Predictions of a model fitted to DFT for materials that may not exist (not first-principles results):

With ML-r²SCAN, we obtain for Al2PtLa2 (#12) a real part ε1 of the complex permittivity for 633 nm light of -3.6.
Calculations on Co3Rh4Mo (#139) with ML-r²SCAN yield a real part ε1 of the complex permittivity for 633 nm light of -13.3.
Calculations on Ni14MgCa3 (#160) with ML-r²SCAN yield a real part ε1 of the complex permittivity for 633 nm light of -7.8.
Calculations on Cu2Rh3 (P-6m2) with ML-r²SCAN yield a real part ε1 of the complex permittivity for 633 nm light of -21.5.
Calculations on Rh4Mn3Mg (#47) with ML-r²SCAN yield a real part ε1 of the complex permittivity for 633 nm light of -3.5.
With ML-r²SCAN, we obtain for Pd2AgLa (#4) a real part ε1 of the complex permittivity for 633 nm light of 2.1.
With ML-r²SCAN+rVV10, we obtain for Bi2SnCa2 (#146) a real part ε1 of the complex permittivity for 633 nm light of 3.1.
With ML-r²SCAN, we obtain for Fe4AuK (#63) a real part ε1 of the complex permittivity for 633 nm light of -2.4.
With ML-r²SCAN, we obtain for Ti2CBi (#166) a real part ε1 of the complex permittivity for 633 nm light of -1.9.
With ML-r²SCAN, we obtain for Zn4PtCu3 (#47) a real part ε1 of the complex permittivity for 633 nm light of -14.9.
Calculations on La20Ni2Sn15Au3 (Pm-3m) with ML-r²SCAN yield a real part ε1 of the complex permittivity for 633 nm light of 2.7.
With ML-r²SCAN, we obtain for Mg2V3Co (R-3m) a real part ε1 of the complex permittivity for 633 nm light of -4.4.